# Values estimated by a neural network for known or invented materials (not first-principles results)

| formula | theory | remark | estimated gap without tail states [eV] |
|---|---|---|---|
| amorphous Ge23Si7Te70 | ML-r2SCAN+D3 | a learned potential made the glass | 0.97 |